compound	space group	method	electronic permittivity
triclinic Hf₆Nb₄N₁₀O₁₅	P1̄	ML-r²SCAN+U	6.00